These calculated values have been blurred a little, so none is exact

Formula  Symmetry  System  Theory  Remark  Result
ferroelectric orthorhombic HfO2  -  C–C complex (C(O)–C(O))  approximate HSE06  the host may rearrange around C_O–C_O(+8); C_O–C_O(+8) may not be converged; the host may rearrange around C_O(+4); a level of C_O–C_O may be missing  binding energy (positive if they attract) (C_O(+4) + C_O(+4) → C_O–C_O(+8)) -1.09 eV
A-type La2O3  -  Sr–vacancy complex (Sr(La)–V(La))  approximate HSE06  Sr_La–v_La(+1) can rearrange into a lower defect; the host may rearrange around Sr_La–v_La(+1); a lower state of Sr_La–v_La(+1) may be missing; the host may rearrange around Sr_La–v_La(0)  transition level above valence band (+1/0) 0.37 eV
α-Al2O3  R-3c, rhombohedral  vacancy–H complex (V(Al)–H(i))  approximate HSE06  the host may rearrange around v_Al–H_i(+2); the host may rearrange around v_Al–H_i(+1)  transition level above valence band (+2/+1) 1.06 eV
HfSiO4  I41/amd  Si on Hf's site next to a vacancy of Hf  approximate HSE06  the host may rearrange around Si_Hf–v_Hf(+2); the host may rearrange around Si_Hf–v_Hf(+1)  transition level below conduction band (+2/+1) 6.69 eV
wurtzite GaN  P63mc, hexagonal  Fe–Ga complex (Fe(Ga)–Ga(i))  approximate HSE06  Fe_Ga–Ga_i(+3) has rearranged away from the named sites; Fe_Ga–Ga_i(+2) has rearranged away from the named sites  transition level below conduction band (+3/+2) 2.93 eV
monoclinic ZrO2  -  C–C complex (C(O)–C(O))  approximate HSE06  a level of C_O–C_O may be missing  binding energy (positive if they attract) (C_O(+1) + C_O(+1) → C_O–C_O(+2)) 5.84 eV
4H-SiC  P63mc, hexagonal  Ge–S complex (Ge(Si)–S(C))  approximate HSE06  -  transition level above valence band (+1/0) 2.72 eV
beta-Si3N4  P63/m, hexagonal  Hf–Si complex (Hf(Si)–Si(N))  approximate HSE06  -  transition level above valence band (-1/-2) 4.22 eV
alpha-quartz SiO2  -  B–N complex (B(Si)–N(O))  approximate HSE06  B_Si–N_O(+2) has rearranged away from the named sites; the host may rearrange around B_Si–N_O(+2)  transition level above valence band (+2/+1) 0.37 eV
diamond-cubic Ge  -  Al–Ga complex (Al(Ge)–Ga(Ge))  approximate HSE06  -  binding energy (positive if they attract) (Al_Ge(-1) + Ga_Ge(-1) → Al_Ge–Ga_Ge(-2)) -0.64 eV
monoclinic Ga2O3  -  Be–Mg complex (Be(Ga)–Mg(Ga))  approximate HSE06  -  binding energy (positive if they attract) (Be_Ga(0) + Mg_Ga(-1) → Be_Ga–Mg_Ga(-1)) 0.08 eV
ZrHfO4  Pc, monoclinic  Mg–Mg complex (Mg(Hf)–Mg(Hf)), an ordered alloy  approximate HSE06  the host may rearrange around Mg_Hf–Mg_Hf(0); the host may rearrange around Mg_Hf–Mg_Hf(-2)  transition level above valence band (0/-2) 1.13 eV
c-Si  -  Al–Al complex (Al(Si)–Al(Si))  approximate HSE06  -  binding energy (positive if they attract) (between neutral defects) 0.77 eV
zincblende ZnSe  F-43m, cubic  Na diffusing interstitially, +1 charge state  approximate HSE06  -  migration barrier (in all three dimensions) 0.27 eV
wurtzite AlN  P63mc  Ca on Al's site next to Si on Al's site  approximate HSE06  at or just beyond a band edge in HSE06  transition level above valence band (0/-2) 5.83 eV
tetragonal rutile SnO2  -  Ga–H complex (Ga(Sn)–H(i))  approximate HSE06  -  binding energy (positive if they attract) (Ga_Sn(0) + H_i(+1) → Ga_Sn–H_i(+1)) 0.03 eV